Formula	Symmetry	Case	Theory	Remark	Result
ordered SrSe$_{0.5}$S$_{0.5}$	R$\bar{3}$m	at 300 kelvin	ML-r²SCAN	-	lattice thermal conductivity without isotope scattering 8.1 W/(m K)
K2Tl2HgMn5S8	P21212	-	ML-r2SCAN+rVV10	-	modulus of rigidity 13.8 GPa
HfScIrPd	P2$_{1}$	-	ML-r²SCAN	-	estimated band gap E$_{g}$ 0.00 eV
Ba$_{2}$SnGe$_{2}$Bi$_{2}$S$_{8}$	Imma	-	ML-r2SCAN+rVV10	-	average electron effective mass 0.33 mₑ
K$_{2}$Hf(AsO$_{4}$)$_{2}$	P$\bar{3}$	-	ML-PBE0	without LO-TO splitting	highest Γ-point phonon frequency 1000 1/cm
junction between In$_{x}$Al$_{1-x}$As (x = 0.9375) and Si$_{1-x}$Sn$_{x}$ (x = 0.125) on a (001) Si$_{0.59}$Ge$_{0.41}$ substrate	-	-	ML-HSE06 + spin-orbit coupling	this method failed a lab check	band offset CBM(Si$_{0.875}$Sn$_{0.125}$) − CBM(In$_{0.9375}$Al$_{0.0625}$As) 0.20 eV
film of Ta(100) on AgCl(100)	-	-	ML-r2SCAN+rVV10 with HSE06 band edges	this method failed a lab check	Schottky barrier height for electrons 0.51 eV
amorphous antimony-tellurium-selenium-sulfur (19 at.% Sb, 15 at.% Te, 35 at.% Se and 31 at.% S)	-	-	ML-r2SCAN with HSE06's shift	a learned potential made the glass; this method failed a lab check	estimated Tauc bandgap E$_{g}$ 1.07 eV
Ge$_{6}$B(023) slab	C2/c	-	ML-RPBE	-	workfunction 4.61 eV
amorphous SiO$_{2}$/HfO$_{2}$ gate stack with 75% Ca–25% Tm oxide dipole layer	-	-	ML-r²SCAN	a learned potential made the glass; this method failed a lab check; the HfO2 is largely crystalline	shift in threshold voltage -0.739 V
Mn3Pd4Zn	I4/mmm	-	ML-r²SCAN	-	plasma frequency ω$_{p}$ 3.13 eV
iron-germanium-boron metallic glass (66 at.% Fe, 6 at.% Ge and 28 at.% B)	-	-	ML-r²SCAN	a learned potential made the glass	E$_{form}$ 0.00 eV atom⁻¹